These calculated values have been blurred a little, so none is exact.

This section concerns an O-for-C substitution complexed with a B-for-C substitution in 4H-SiC, whose association energy for B(C)⁻ + O(C)²⁺ → (B(C)-O(C))⁺ (energy cost of separating the pair) in approximate hybrid DFT (HSE06) is 1.02 eV.
The approximate hybrid DFT (HSE06) association energy for EF = Ev + Eg/2 (energy cost of separating the pair) for In on Ga's site next to Te on As's site in zinc-blende GaAs (F-43m) is -0.26 eV.
When an Al-site vacancy complexed with a Hf-for-Al substitution in rhombohedral LaAlO₃ (remark: the host may rearrange around Hf_Al–v_Al(+2); the host may rearrange around v_Al(+2); a lower state of v_Al(+2) may be missing) is treated with approximate hybrid DFT (HSE06), the association energy for p-type limit, EF = Ev (energy cost of separating the pair) is -0.55 eV.
In this work, the association energy for Mg(Zn)⁰ + Oᵢ²⁻ → (Mg(Zn)-Oᵢ)²⁻ (energy cost of separating the pair) for the O self-interstitial complexed with a Mg-for-Zn substitution in InGaZnO₄ (P2/m, no. 10, an ordered alloy) at the approximate DFT (r2SCAN) level is 0.00 eV.
System: a Sr-for-Hf substitution complexed with a Mg-for-Hf substitution in monoclinic HfO₂ (P2₁/c, no. 14) (remark: Mg_Hf–Sr_Hf(-4) may not be converged); functional: approximate DFT (r2SCAN); association energy for Mg(Hf)²⁻ + Sr(Hf)²⁻ → (Mg(Hf)-Sr(Hf))⁴⁻ (energy cost of separating the pair): -0.61 eV.
Within the approximate hybrid DFT (HSE06) approximation, the association energy for Mg(Si)⁰ + Oᵢ⁺ → (Mg(Si)-Oᵢ)⁺ (energy cost of separating the pair) for O in an interstitial position complexed with a Mg-for-Si substitution in beta-Si₃N₄ (P6₃/m, no. 176) (remark: Mg_Si–O_i(+1) can rearrange into a lower defect; Mg_Si–O_i can rearrange into a lower defect) takes the value 1.54 eV.
For Ti on Ga's site next to Zn on Ga's site in β-Ga2O3 (C2/m), the association energy for Ti(Ga)⁺ + Zn(Ga)⁻ → (Ti(Ga)-Zn(Ga))⁰ (energy cost of separating the pair) expected from approximate hybrid DFT (HSE06) is 0.59 eV.
The approximate hybrid DFT (HSE06) value of the association energy for As(Si)⁺ + S(C)²⁺ → (As(Si)-S(C))³⁺ (energy cost of separating the pair) for a S-for-C substitution complexed with an As-for-Si substitution in 4H-SiC is about -1.63 eV.
In the case of Be on Ga's site next to C on O's site in beta-Ga2O3 (C2/m), the association energy for n-type limit, EF = Ec (energy cost of separating the pair) from approximate hybrid DFT (HSE06) is -1.19 eV.
For In on Hf's site next to Sr on Hf's site in monoclinic HfO2 (P21/c) (remark: the host may rearrange around In_Hf–Sr_Hf(+2); the host may rearrange around In_Hf(+1); the host may rearrange around Sr_Hf(+2)), the association energy for Fermi level at the host's own trapped hole's level (energy cost of separating the pair) at the approximate hybrid DFT (HSE06) level of theory is 0.01 eV.
Here the association energy for Ga(Mg)⁺ + Sc(Mg)⁺ → (Ga(Mg)-Sc(Mg))²⁺ (energy cost of separating the pair) for a Sc-for-Mg substitution complexed with a Ga-for-Mg substitution in periclase (MgO) is given by approximate PBE0 as about -0.29 eV.
Q: What is the approximate hybrid DFT (HSE06) association energy for Bi(Si)⁰ + P(Si)⁺ → (Bi(Si)-P(Si))⁺ (energy cost of separating the pair) for Bi on Si's site next to P on Si's site in diamond cubic Si (Fd-3m)? A: about 0.09 eV.
For a Si-site vacancy complexed with an O-for-C substitution in 4H-SiC (P6₃mc, no. 186) (remark: v_Si can rearrange into a lower defect), approximate DFT (r2SCAN) gives the association energy for O(C)⁰ + V(Si)⁻ → (O(C)-V(Si))⁻ (energy cost of separating the pair) as 4.95 eV.
In the case of Se on As's site next to Zn on Ga's site in zinc-blende GaAs (F-43m), the association energy for p-type limit, EF = Ev (energy cost of separating the pair) from approximate hybrid DFT (HSE06) is 0.6 eV.
Density functional theory with approximate hybrid DFT (HSE06) puts the association energy for n-type limit, EF = Ec (energy cost of separating the pair) for a Zn-for-Ga substitution complexed with a Cd-for-Ga substitution in zinc-blende GaP at about -0.40 eV.
For a N-for-O substitution complexed with a Ca-for-Zr substitution in baddeleyite (ZrO₂) (remark: the host may rearrange around N_O(+3)), the association energy for Ca(Zr)²⁻ + N(O)³⁺ → (Ca(Zr)-N(O))⁺ (energy cost of separating the pair) at the approximate hybrid DFT (HSE06) level of theory is 1.81 eV.
